Compound & Space group & Theory & Result \\
\hline
BeTe2P4Pt2O21 & P21/c, #14 & ML-TASK & predicted E_gap 2.03 eV \\
LaMgO2F & R3m & ML-r2SCAN & G-modulus 59 GPa \\
TlEu(OH)2Cl2 & Cm, #8 & ML-r2SCAN & ΔHf -1.80 eV per atom \\
NaRb2Mg2F7 & I4/mmm, #139 & ML-r2SCAN & ΔHf -3.43 eV per atom \\